Machine-learning estimates (not simulated directly).

We ran ML-r²SCAN on Pd$_{2}$Ga$_{4}$Cu$_{3}$ in P3m1 and found that its product of resistivity and electron mean free path along the most favourable axis is 9.6 ×10⁻¹⁶ Ω m². When Ti$_{2}$CuSb$_{3}$ in P$\bar{4}$m2 is calculated with ML-r²SCAN, the product of resistivity and electron mean free path along the most favourable axis is 13.0 ×10⁻¹⁶ Ω m².